Formula  Method  Remark  Predicted E_Tauc [eV]
amorphous titanium zirconium silicon oxide (Zr/(Ti+Zr+Si) = 0.37, Si/(Ti+Zr+Si) = 0.14)  ML-r2SCAN with HSE06's shift  a learned potential made the glass; this method failed a lab check  4.26
amorphous As–P–Te (52 at.% As, 16 at.% P and 32 at.% Te)  ML-r2SCAN with HSE06's shift  a learned potential made the glass; this method failed a lab check  0.62
amorphous Ba–Si–As–Se (36 at.% Ba, 8 at.% Si, 44 at.% As and 12 at.% Se)  ML-r2SCAN with HSE06's shift  a learned potential made the glass; this method failed a lab check  1.81
amorphous As–S (79 at.% As and 21 at.% S)  ML-r2SCAN with HSE06's shift  a learned potential made the glass; this method failed a lab check  1.12
amorphous HfLuOx (Hf:Lu = 63:37)  ML-r2SCAN with HSE06's shift  a learned potential made the glass; this method failed a lab check  5.48
amorphous Si-Y-O-N (cation ratio Si:Y = 84:16, N/(N+O) = 0.54)  ML-r2SCAN with HSE06's shift  a learned potential made the glass; this method failed a lab check  4.71
amorphous TaZrGeOx (Ta:Zr:Ge = 44:32:24)  ML-r2SCAN with HSE06's shift  a learned potential made the glass; this method failed a lab check  4.93
amorphous Ge–Sb–Se–S (12 at.% Ge, 21 at.% Sb, 11 at.% Se and 56 at.% S)  ML-r2SCAN with HSE06's shift  a learned potential made the glass; this method failed a lab check  2.03
amorphous Hf73W16La11 oxynitride with 22% N  ML-r2SCAN with HSE06's shift  a learned potential made the glass; this method failed a lab check  3.52
amorphous Ge–P–Te (22 at.% Ge, 12 at.% P and 66 at.% Te)  ML-r2SCAN with HSE06's shift  a learned potential made the glass; this method failed a lab check  0.55
amorphous GeSbS (atomic ratio Ge:Sb:S = 40:40:20)  ML-r2SCAN with HSE06's shift  a learned potential made the glass; this method failed a lab check  0.27
amorphous Hf-doped ZrO2 (12 cation % Hf)  ML-r2SCAN with HSE06's shift  a learned potential made the glass; this method failed a lab check  5.07
amorphous Al-Si-O-N (cation ratio Al:Si = 89:11, N/(N+O) = 0.06)  ML-r2SCAN with HSE06's shift  a learned potential made the glass; this method failed a lab check  5.45
amorphous AlLaNbOx (Al:La:Nb = 54:33:13)  ML-r2SCAN with HSE06's shift  a learned potential made the glass; this method failed a lab check  4.81
amorphous Ge–Sb–Te–Se (21 at.% Ge, 12 at.% Sb, 10 at.% Te and 57 at.% Se)  ML-r2SCAN with HSE06's shift  a learned potential made the glass; this method failed a lab check  1.45
amorphous As–Sb–Te–S (19 at.% As, 53 at.% Sb, 22 at.% Te and 6 at.% S)  ML-r2SCAN with HSE06's shift  a learned potential made the glass; this method failed a lab check  0.33
amorphous Ge–Si–S (10 at.% Ge, 83 at.% Si and 7 at.% S)  ML-r2SCAN with HSE06's shift  a learned potential made the glass; this method failed a lab check  1.26
amorphous Si45Ca39B16 oxide  ML-r2SCAN with HSE06's shift  a learned potential made the glass; this method failed a lab check  6.56
amorphous NbSiOx (Nb:Si = 57:43)  ML-r2SCAN with HSE06's shift  a learned potential made the glass; this method failed a lab check  4.47
amorphous B53Si47 oxynitride with 35% N  ML-r2SCAN with HSE06's shift  a learned potential made the glass; this method failed a lab check  5.27
amorphous Y50Hf50 oxynitride with 8% N  ML-r2SCAN with HSE06's shift  a learned potential made the glass; this method failed a lab check  4.38
amorphous TaSiHfOx (Ta:Si:Hf = 68:24:8)  ML-r2SCAN with HSE06's shift  a learned potential made the glass; this method failed a lab check  4.86
amorphous Si74Ta15Nb11 oxynitride with 58% N  ML-r2SCAN with HSE06's shift  a learned potential made the glass; this method failed a lab check  3.37
amorphous Ag–Ge–Te–Se (21 at.% Ag, 48 at.% Ge, 23 at.% Te and 8 at.% Se)  ML-r2SCAN with HSE06's shift  a learned potential made the glass; this method failed a lab check  0.27